Rough figures, taken from calculations and perturbed at random

Calculations on Ge at a Zr site next to Y on the Zr site in monoclinic ZrO2 with approximate HSE06 yield a pair binding energy for a Fermi level at mid-gap of 0.53 eV.
With approximate HSE06, we obtain for a complex of Sr on the Hf site and substitutional Y on the Hf sublattice in monoclinic HfO2 (remark: the host may rearrange around Sr_Hf–Y_Hf(0); the host may rearrange around Sr_Hf(+1)) a fixed-charge binding energy for Sr_Hf(+1) + Y_Hf(-1) → Sr_Hf–Y_Hf(0) of 0.36 eV.
With approximate HSE06, we obtain for one H atom in an interstitial position directly beside substitutional Mg on the Al site in wurtzite AlN (space group P63mc) a reaction energy gain for Mg_Al(-1) + H_i(-1) → Mg_Al–H_i(-2) of -0.38 eV.
Calculations on a nearest-neighbor pair of Ti in place of one Al atom and Si on the Al site in α-Al2O3 with approximate HSE06 yield a binding energy when E_F lies at the valence band's top of -0.43 eV.